ML estimates:

Formula  Space group  Case  Functional  Remark  Result
CrTaO4  I41md  -  ML-r²SCAN  without LO-TO splitting  highest Γ-point phonon frequency 859 cm-1
amorphous Ge24Ga27Te49  -  -  ML-r²SCAN+rVV10  a learned potential made the glass  Young's modulus E 35 GPa
Sr₂SnSe₂S₂(001)  P2₁/m, #11  from the bulk band edges  ML-r²SCAN+rVV10  -  ionisation energy 4.2 eV
SrNdTaAgP₂O₁₁  P2₁, #4  -  ML-HSE  4f levels left out  predicted band-gap energy 1.7 eV
HfTi7Cu6Ni2  Pmmm  -  ML-r²SCAN  -  plasma frequency ω_p 2.8 eV
BaLuScAl₃Pd₂  I4̄, #82  -  ML-HSE  -  predicted band-gap energy 0.0 eV
tetragonal GeO₂ (100) with an orthorhombic Ca₂Si (100) overlayer, coincidence cell 2  -  -  ML-r²SCAN+rVV10 with HSE06 band edges  -  VBO (Ca₂Si − GeO₂) 4.1 eV
38.4HfO₂-27.1ZrO₂-13La₂O₃-21.5TiO₂ glass (mol%)  -  -  ML-r²SCAN+rVV10  a learned potential made the glass  Young's modulus E 119 GPa